# ML estimates for real and hypothetical materials (not calculations)

With ML-DFT-r2SCAN, we obtain for orthorhombic CaY2BeO5 [Pna2_1, no. 33] a r2SCAN electronic dielectric constant of 3.89.